Estimates, from a fitted model

ML-estimated band gap [eV]
Co3Ca3B2C12N14: 4.66
Al0.5Y1.5SiO5: 7.01
CsHoZnTe0.09Se2.91: 2.38
KSmSiSe4: 2.60
ZnGdNa2KSe4: 2.56
Fe2SrBa2O6: 2.31
Sb2Se1.31S1.69: 1.41
As1.2Cu3P0.8O8: 2.74